These calculated values have been blurred a little, so none is exact

## theta-Al2O3, N substituting for O complexed with N substituting for O (N(O)–N(O))
approximate hybrid DFT (HSE06) results
transition level above valence band (0/-2): 3.39 eV

## rutile GeO2 [P42/mnm, #136], missing O atom complexed with interstitial H (v(O)–H(i))
approximate hybrid DFT (HSE06) results
remark: the atom fills the vacancy; at or just beyond a band edge in HSE06
transition level above valence band (+1/-1): 3.66 eV

## HfSiO4 [I41/amd], F on O's site next to a vacancy of O
approximate hybrid DFT (HSE06) results
transition level above valence band (+3/+1): 3.15 eV

## zinc-blende InP [F-43m, #216], P on the In site complexed with Zn substituting for In (P(In)–Zn(In))
approximate hybrid DFT (HSE06) results
transition level above valence band (0/-1): 0.81 eV

## alpha-SnO, N substituting for O complexed with a missing Sn atom (N(O)–v(Sn))
approximate hybrid DFT (HSE06) results
transition level above valence band (-1/-3): -0.04 eV

## monoclinic HfO2 [P21/c, #14], interstitial N (N(i))
approximate hybrid DFT (HSE06) results
remark: N_i can rearrange into a lower defect
transition level above valence band (0/-1): 2.9 eV

## hexagonal La2O3 [P-3m1], Zr on La's site next to interstitial H
approximate hybrid DFT (HSE06) results
transition level above valence band (+2/0): 3.24 eV

## Si2N2O [Cmc21], vacancy of O next to a vacancy of O
approximate hybrid DFT (HSE06) results
transition level above valence band (+2/0): 1.1 eV